At the ML-HSE06 hybrid DFT level, the (110) surface of Fe2GeO4 (Pnma) (from the bulk band edges) shows a VBM depth below vacuum of 5.85 eV.